Estimated by a model fitted to DFT

film of NbRh3(110) on MgAl2O4(111) / ML-predicted r²SCAN+rVV10 (remark: this method failed a lab check: work of separation) / ideal work of separation: 2.9 J m⁻²
film of YRh2(110) on SrTiO3(110) / ML-predicted r²SCAN+rVV10 (remark: this method failed a lab check: work of separation) / ideal work of separation: 2 J m⁻²
Pm-3m KZnF3(110) on Pmc21 ScAlN2(110) [wurtzite (10-10)] / ML-predicted r²SCAN+rVV10 / ideal work of separation: 1.5 J m⁻²
film of Ta2GaC(0001) on Sn(100) / ML-predicted r²SCAN+rVV10 / ideal work of separation: 3.2 J m⁻²
Fm-3m Fe3Al(100) on P4/mbm YB4(110) / ML-predicted r²SCAN+rVV10 / ideal work of separation: 4.3 J m⁻²
Sc(0001)/β-gallia-type Ga2O3(100) interface / ML-predicted r²SCAN+rVV10 (remark: this method failed a lab check: a work of adhesion's change between two substrates) / ideal work of separation: 2.4 J m⁻²
film of NbB2(11-20) on ZnO(10-10) / ML-predicted r²SCAN+rVV10 (remark: this method failed a lab check: work of separation) / ideal work of separation: 2.5 J m⁻²
I4/mmm MoSi2(001) on Im-3m W(100) / ML-predicted r²SCAN+rVV10 / ideal work of separation: 6 J m⁻²
film of NdGa2(10-11) on RbHoSe2(0001) / ML-predicted r²SCAN+rVV10 (remark: this method failed a lab check: work of separation) / ideal work of separation: 0.3 J m⁻²
film of Os(0001) on Te2SO7(110) / ML-predicted r²SCAN+rVV10 (remark: this method failed a lab check: work of separation) / ideal work of separation: 1.4 J m⁻²
film of TiN(100) on SrTl(110) / ML-predicted r²SCAN+rVV10 / ideal work of separation: 1.1 J m⁻²
Cu(001) on Bi2O3(010) (bismite structure) / ML-predicted r²SCAN+rVV10 (remark: this method failed a lab check: a work of adhesion's change between two substrates) / ideal work of separation: 0.9 J m⁻²
film of PdCoO2(01-15) on ilmenite-type CaSnO3(0001) / ML-predicted r²SCAN+rVV10 (remark: this method failed a lab check: work of separation) / ideal work of separation: 1.3 J m⁻²
film of Pt5Se4(001) on Cr3Si(100) / ML-predicted r²SCAN+rVV10 / ideal work of separation: 2.9 J m⁻²
film of NiSi2(110) on Ni5Ge3(100) / ML-predicted r²SCAN+rVV10 / ideal work of separation: 3.1 J m⁻²
film of RuAl(110) on ZnSe(110) / ML-predicted r²SCAN+rVV10 (remark: this method failed a lab check: work of separation) / ideal work of separation: 1.5 J m⁻²